At the ML-r2SCAN+rVV10 with HSE06 band edges level, Ba2ZnN2(110) on a NaH(100) substrate shows a VBO (film − the substrate) of 1.54 eV.

At the ML-r2SCAN+rVV10 with HSE06 band edges level, rhombohedral LaAlO3(10-14) on a hexagonal MoS2(0001) substrate shows a VBO (film − the substrate) of -1.88 eV.

According to ML-r2SCAN+rVV10 with HSE06 band edges, rhombohedral Al2O3(0001) on an YNiBi(110) substrate has a VBO (film − the substrate) of -5.03 eV.

According to ML-r2SCAN+rVV10 with HSE06 band edges, I4/mcm RbN3(100) on Immm Na2PtO2(001) has a VBO (film − the substrate) of -2.20 eV.

According to ML-r2SCAN+rVV10 with HSE06 band edges, MnO2(100) on a TiPtGe(110) substrate has a VBO (film − the substrate) of -1.19 eV.

According to ML-r2SCAN+rVV10 with HSE06 band edges, P-1 In4Sn3O12(01-1) on Pnma GeSe(100) has a VBO (film − the substrate) of -2.90 eV.

At the ML-r2SCAN+rVV10 with HSE06 band edges level, ScAlN2(110) [wurtzite (10-10)] on an AlInP2(100) [zincblende (110)] substrate, fit 2 shows a VBO (film − the substrate) of -1.34 eV.

According to ML-r2SCAN+rVV10 with HSE06 band edges, PtS(110) on a PbSe(110) substrate, fit 3 has a VBO (film − the substrate) of -0.41 eV.

According to ML-r2SCAN+rVV10 with HSE06 band edges, R-3c ZnCO3(10-14) on R-3m RbDyO2(0001) (remark: 4f levels left out) has a VBO (film − the substrate) of -4.58 eV.

At the ML-r2SCAN+rVV10 with HSE06 band edges level, SnO2(100) on an InSe(0001) (P63/mmc) substrate shows a VBO (film − the substrate) of -2.98 eV.

According to ML-r2SCAN+rVV10 with HSE06 band edges, InGaAs2(100) [zincblende (110)] on a Pb3O4(100) substrate has a VBO (film − the substrate) of 1.25 eV.

According to ML-r2SCAN+rVV10 with HSE06 band edges, tetragonal ZrO2(001) on an Y2O3(110) substrate has a VBO (film − the substrate) of -0.38 eV.

At the ML-r2SCAN+rVV10 with HSE06 band edges level, CaSnF6(01-12) on a ZnO(0001)B substrate, fit 2 shows a VBO (film − the substrate) of -3.70 eV.

According to ML-r2SCAN+rVV10 with HSE06 band edges, Ag5SbS4(010) on a SiGe(110) substrate has a VBO (film − the substrate) of -0.58 eV.

According to ML-r2SCAN+rVV10 with HSE06 band edges, AlP(110) on a BaSnO3(110) substrate has a VBO (film − the substrate) of 2.48 eV.

At the ML-r2SCAN+rVV10 with HSE06 band edges level, P63/mmc AgAlO2(11-20) on P4/nmm BiOI(001) shows a VBO (film − the substrate) of 1.22 eV.

According to ML-r2SCAN+rVV10 with HSE06 band edges, RbSmSe2(10-14) on a cubic ZnS(110) substrate (remark: 4f levels left out) has a VBO (film − the substrate) of 0.73 eV.

According to ML-r2SCAN+rVV10 with HSE06 band edges, CaF2(111) on a Cs2HgO2(110) substrate has a VBO (film − the substrate) of -4.05 eV.

According to ML-r2SCAN+rVV10 with HSE06 band edges, F-43m AlP(110) on Pnnm In4Te3(100) has a VBO (film − the substrate) of -1.19 eV.

At the ML-r2SCAN+rVV10 with HSE06 band edges level, Pna21 MgSiN2(010) on Cmcm Sr3Sn2O7(100) shows a VBO (film − the substrate) of 1.68 eV.

According to ML-r2SCAN+rVV10 with HSE06 band edges, rhombohedral Ga2O3(0001) on a SrMg2N2(0001) substrate has a VBO (film − the substrate) of -3.26 eV.

According to ML-r2SCAN+rVV10 with HSE06 band edges, TiS3(10-1) on a Si(110) substrate, fit 2 has a VBO (film − the substrate) of 0.23 eV.

At the ML-r2SCAN+rVV10 with HSE06 band edges level, GaP(110) on a TiO2(101) (P42/mnm) substrate shows a VBO (film − the substrate) of 2.14 eV.

According to ML-r2SCAN+rVV10 with HSE06 band edges, ZnIn2Te4(100) on a rhombohedral LaAlO3(0001) substrate has a VBO (film − the substrate) of 1.82 eV.

According to ML-r2SCAN+rVV10 with HSE06 band edges, Fm-3m CaS(100) on F-43m SiC(110) has a VBO (film − the substrate) of -0.67 eV.

At the ML-r2SCAN+rVV10 with HSE06 band edges level, P63/mmc MoS2(0001) on Fd-3m Si(100), fit 2 shows a VBO (film − the substrate) of -0.17 eV.

According to ML-r2SCAN+rVV10 with HSE06 band edges, BaCu2S2(101) on a tetragonal HfO2(001) substrate, fit 3 has a VBO (film − the substrate) of 3.95 eV.

According to ML-r2SCAN+rVV10 with HSE06 band edges, BeSe(110) on a BaTiSi3O9(0001) substrate, fit 2 has a VBO (film − the substrate) of 2.06 eV.

According to ML-r2SCAN+rVV10 with HSE06 band edges, P-43m Cu3VS4(100) on F-43m InP(111)B, fit 2 has a VBO (film − the substrate) of -0.94 eV.

At the ML-r2SCAN+rVV10 with HSE06 band edges level, SnF4(001) on a CaP(10-10) substrate shows a VBO (film − the substrate) of -5.32 eV.

At the ML-r2SCAN+rVV10 with HSE06 band edges level, Na3P(0001) on a Ca3SiO(100) substrate shows a VBO (film − the substrate) of -1.45 eV.

According to ML-r2SCAN+rVV10 with HSE06 band edges, Ca2Ge(001) on a LuNbO4(010) substrate has a VBO (film − the substrate) of 4.78 eV.